Values estimated by a neural network for possibly hypothetical materials:

Task: estimate the ML-r2SCAN+rVV10 result for SbTe3 (Pmm2, No. 25).
Answer: interband ε2 (0.75 eV) 67

Q: What does ML-DFT (r2SCAN) give for AgAuMg2 (Fm-3m, No. 225)?
A: The interband ε2 (0.75 eV) is 20.

Q: What does ML-DFT (r2SCAN) give for AlRh5Sc4 (P4/mmm, No. 123)?
A: The interband ε2 (0.75 eV) is 64.

Task: estimate the ML-DFT (r2SCAN) result for Nb7Ti2Zr8P7C (P-3m1, No. 164).
Answer: interband ε2 (0.75 eV) 50

Task: estimate the ML-DFT (r2SCAN) result for PtCu2Au (P4/mmm).
Answer: interband ε2 (0.75 eV) 26

Q: What does ML-DFT (r2SCAN) give for Au2Mg7 (P-3m1, No. 164)?
A: The interband ε2 (0.75 eV) is 61.

Q: What does ML-DFT (r2SCAN) give for In6ZrZn (P4/mmm, No. 123)?
A: The interband ε2 (0.75 eV) is 80.

Q: What does ML-DFT (r2SCAN) give for Al9Au2Sc (I4_1/amd, No. 141)?
A: The interband ε2 (0.75 eV) is 110.

Task: estimate the ML-r2SCAN+rVV10 result for SbP5 (P2/m, No. 10).
Answer: interband ε2 (0.75 eV) 11

Q: What does ML-DFT (r2SCAN) give for Sc2In3Ag4 (P-3m1)?
A: The interband ε2 (0.75 eV) is 48.

Q: What does ML-DFT (r2SCAN) give for Ag2Hf2Sr (I4/mmm, No. 139)?
A: The interband ε2 (0.75 eV) is 31.

Q: What does ML-DFT (r2SCAN) give for GaY4S3 (I4/mmm, No. 139)?
A: The interband ε2 (0.75 eV) is 18.

Task: estimate the ML-DFT (r2SCAN) result for Rh5Ni2V5 (C2/m, No. 12).
Answer: interband ε2 (0.75 eV) 74

Q: What does ML-DFT (r2SCAN) give for SrIrCuP2 (I-4m2)?
A: The interband ε2 (0.75 eV) is 34.

Task: estimate the ML-DFT (r2SCAN) result for Sc2Nb2AgBPt15 (C2/m, No. 12).
Answer: interband ε2 (0.75 eV) 45

Q: What does ML-DFT (r2SCAN) give for Zr3C2P (P6_3/mmc, No. 194)?
A: The interband ε2 (0.75 eV) is 8.

Q: What does ML-DFT (r2SCAN) give for SrAu4In8 (I4/mmm)?
A: The interband ε2 (0.75 eV) is 90.

Task: estimate the ML-DFT (r2SCAN) result for CdRhZr4 (P4/mmm, No. 123).
Answer: interband ε2 (0.75 eV) 46

Task: estimate the ML-DFT (r2SCAN) result for CoCu4Pt (Cmmm, No. 65).
Answer: interband ε2 (0.75 eV) 54

Q: What does ML-DFT (r2SCAN) give for Ti3In2Ca3 (Cmcm, No. 63)?
A: The interband ε2 (0.75 eV) is 34.

Q: What does ML-DFT (r2SCAN) give for Ga2Mn2Ca (I4/mmm, No. 139)?
A: The interband ε2 (0.75 eV) is 23.

Task: estimate the ML-DFT (r2SCAN) result for Hf3Ru3SiAg2 (P-62m, No. 189).
Answer: interband ε2 (0.75 eV) 26

Q: What does ML-DFT (r2SCAN) give for Pd25Mo2Cr20Zn3 (P4/mmm, No. 123)?
A: The interband ε2 (0.75 eV) is 60.

Q: What does ML-DFT (r2SCAN) give for GaCa3O (Pm-3m, No. 221)?
A: The interband ε2 (0.75 eV) is 3.5.

Q: What does ML-DFT (r2SCAN) give for In4ZrDyCa3 (I4/mmm, No. 139)?
A: The interband ε2 (0.75 eV) is 37.

Task: estimate the ML-DFT (r2SCAN) result for NiTa2Ti2 (I4/mmm, No. 139).
Answer: interband ε2 (0.75 eV) 66

Task: estimate the ML-r2SCAN+rVV10 result for YSc3Ca3S8 (R-3m, No. 166).
Answer: interband ε2 (0.75 eV) 1.0

Task: estimate the ML-DFT (r2SCAN) result for Bi3NiCoTi4 (I4/mcm, No. 140).
Answer: interband ε2 (0.75 eV) 36

Task: estimate the ML-DFT (r2SCAN) result for Pd4V3Ge4 (Immm, No. 71).
Answer: interband ε2 (0.75 eV) 34

Q: What does ML-DFT (r2SCAN) give for CoPt5 (Cmmm, No. 65)?
A: The interband ε2 (0.75 eV) is 84.

Task: estimate the ML-DFT (r2SCAN) result for Ta2AgIn3 (P63/mmc).
Answer: interband ε2 (0.75 eV) 36

Q: What does ML-DFT (r2SCAN) give for GaPd2Ca8 (Cm, No. 8)?
A: The interband ε2 (0.75 eV) is 49.